A machine-learned model estimated all of the following values to approximate the stated functional; they are not calculations or measurements. Some random noise has been added.

Applied to an extra W atom between lattice sites added to the Te2V complex in silicon, ML-predicted HSE06 gives the sequential binding energy (energy with which the preformed neutral cluster holds one further neutral interstitial) as 2.4 eV.
If ML-predicted HSE06 is used for a defect pair in germanium with substitutional Mo on the Ge site next to a substitutional Co atom, the resulting neutral-pair binding energy (positive when the pair is more stable than its separate neutral parts) is 1.3 eV.
ML-predicted HSE06 puts the sequential binding energy (energy with which the preformed neutral cluster holds one further neutral interstitial) for one Ni atom in an interstitial position bound to a vacancy with two S on neighbouring lattice sites in Ge at 2.4 eV.
ML-predicted HSE06 puts the pair binding energy for one Zr atom in an interstitial position as a nearest neighbour of Bi substituting for Ge in SiGe, ordered as zinc blende (the real alloy is random) (remark: all defects neutral) at 0.3 eV.
The ML-predicted HSE06 binding energy (separated minus paired, all defects neutral) for the product of the Cu interstitial falling into the V_Si defect in SiGe is 2.89 eV.
For reference, the ML-predicted HSE06 interstitial trapping energy for one Ti atom in an interstitial position held at a dopant-vacancy complex of composition Bi2V in Ge (Fd-3m) (remark: all defects neutral) is 1.9 eV.
The value we adopt for the ML-predicted HSE06 binding energy (neutral pair relative to its separate neutral parts, positive if bound) of the nearest-neighbour configuration of Fe at a site normally held by Si and the C interstitial in SiGe (F-43m) is about 1.8 eV.
If you need the pair binding energy (energy of the isolated neutral defects minus that of the neutral pair) for Ca at a site normally held by Si with Mg at a site normally held by Si as its nearest neighbour in SiGe, ML-predicted HSE06 gives 0.67 eV.
Using ML-predicted HSE06, we find that the attachment energy (one extra neutral interstitial joining a neutral cluster, positive if bound) for the complex formed when Cu at an interstitial site joins a vacancy with three Ga on neighbouring lattice sites in Si (Fd-3m) is about 2.3 eV.
Question: For substitutional Y on the Si site next to Ca on the Si sublattice in silicon, what is the pairing energy (isolated neutral defects minus neutral pair, positive if bound) in ML-predicted HSE06? Answer: about 2.6 eV.
For reference, the ML-predicted HSE06 pair binding energy (energy of the isolated neutral defects minus that of the neutral pair) for the first-neighbour pair formed by one Nb atom in an interstitial position and the Pt-on-Si substitution in SiGe, ordered as zinc blende (the real alloy is random) is 1.8 eV.
Result for the nearest-neighbour pair of one Co atom in place of a host Ge atom and N on a host lattice site in Ge, ML-predicted HSE06 level, association energy (energy released on pairing, with all species neutral): 1.65 eV.
Q: What is the ML-predicted HSE06 interstitial trapping energy (energy before capture minus energy after, neutral charge states throughout) for a vacancy decorated with four S on adjacent substitutional sites in Ge after capturing a single Hf interstitial? A: 2.64 eV.
[ML-predicted HSE06] The neutral-pair binding energy for the 1NN complex of the Pd_i defect with a single O atom replacing Si in SiGe is 1.7 eV.
When W at an interstitial site and the Ru-on-Ge substitution side by side in germanium is treated with ML-predicted HSE06, the neutral-state binding energy is 1.98 eV.
In this work, the total neutral-cluster binding energy for the PB2V complex in Ge (Fd-3m) at the ML-predicted HSE06 level is 1.77 eV.
We report the ML-predicted HSE06 defect-defect binding energy for the Sn_Ge substitutional defect immediately neighbouring an extra W atom between lattice sites in SiGe (remark: all defects neutral) as 0.3 eV.
